Estimates for ideal, clean interfaces

Cmcm Pd₃S(111) grown on I4/mmm Ba₂HfS₄(110); estimated r2SCAN+rVV10 (remark: this method failed a lab check: work of separation); work of separation (WoS) 1.4 J m⁻²
P6₃/mmc AlTi₄N₃(0001) grown on P6₃/mmc Co(101̄0); estimated r2SCAN+rVV10; work of separation (WoS) 5.31 J m⁻²
CoAl(110)/ZnO(112̄0); estimated r2SCAN+rVV10 (remark: this method failed a lab check: a work of adhesion's change between two substrates); interfacial cleavage energy 1.64 J m⁻²
P6₃/mmc Ta₂GaC(0001) grown on Fm3̄m Cu(100); estimated r2SCAN+rVV10; work of separation (WoS) 4.46 J m⁻²
P6₃/mmc Er(0001) grown on C2/m TaSb₂(001); estimated r2SCAN+rVV10; work of separation (WoS) 3.25 J m⁻²
Pm-3m CoAl(110) on I4/mmm Li2CN2(101); estimated r2SCAN+rVV10 (remark: this method failed a lab check: work of separation); work of separation (WoS) 0.49 J m⁻²
Pm-3m RuAl(100) on Pm-3m YMg(100); estimated r2SCAN+rVV10; work of separation (WoS) 4.28 J m⁻²
I4/mmm TaNi₂(001) grown on Fm3̄m ZrN(100); estimated r2SCAN+rVV10; work of separation (WoS) 4.15 J m⁻²
Pnma Bi₂S₃(100) grown on Pm3̄m ScF₃(110); estimated r2SCAN+rVV10; work of separation (WoS) 0.52 J m⁻²
I4/mcm Ta₂B(001) grown on P1̄ Nb₂Se₉(001); estimated r2SCAN+rVV10 (remark: this method failed a lab check: work of separation); work of separation (WoS) 3.67 J m⁻²
Fm-3m NdTe(100) on P4/nmm PaAs2(001); estimated r2SCAN+rVV10; work of separation (WoS) 1.04 J m⁻²
C2/m Ni3Sn4(20-1) on P-6m2 ZrTe(11-20); estimated r2SCAN+rVV10; work of separation (WoS) 2.13 J m⁻²
Im3̄m K(100) grown on P6₄22 TaSi₂(101̄1); estimated r2SCAN+rVV10; work of separation (WoS) 1.12 J m⁻²
R3̄m RbNdS₂(101̄1) grown on Pnma Sb₂S₃(101); estimated r2SCAN+rVV10; work of separation (WoS) 0.47 J m⁻²
Cmcm BaZnOS(010) grown on C2/m AlNbO₄(001); estimated r2SCAN+rVV10; work of separation (WoS) 0.49 J m⁻²
P63/mmc PtSb(10-11) on C2/m TaAs2(20-1); estimated r2SCAN+rVV10; work of separation (WoS) 1.78 J m⁻²